Estimates from a network trained on simulations for real and hypothetical materials (not first-principles results):

| Crystal | Symmetry | Functional | Result |
|---|---|---|---|
| Mg4In5Cu | P4/mmm | ML-r²SCAN | figure of merit ρ0λ 10 ×10⁻¹⁶ Ω m² |
| U2Pt2Sn | P4/mbm | ML-r²SCAN | maximum spin moment within an atomic sphere 2.1 Bohr magnetons |
| germanium monosulfide | P212121 | ML-r²SCAN | phonon contribution to the Helmholtz free energy (T = 100 K) 29 meV atom⁻¹ |
| Ia-3 Dy2O3(110) grown on Pbca HfO2(001) | - | ML-r2SCAN+rVV10 | interfacial dipole -2.4 eV |
| Ag4AuZn3 | Pmm2 | ML-r²SCAN | cohesive energy including spin-orbit coupling 2.5 eV atom⁻¹ |
| Y4Fe2In5 | P2/m | ML-r²SCAN | V/N 24 A^3/atom |
| Ba2NiCr2O6 | I4/mmm | ML-r2SCAN+U shifted to the HSE06 gap | birefringence at a wavelength of 589 nm 0.18 |
| CaMgCd(PO4)2 | P-1 | ML-r2SCAN+U | tensile modulus 124 GPa |